Estimates for ideal, clean interfaces

crystal & functional & work of separation W$_{sep}$ [J/m^2] \\
\hline
Ti(0001)/HfB$_{12}$(110) & ML-estimated r²SCAN+rVV10 & 6 \\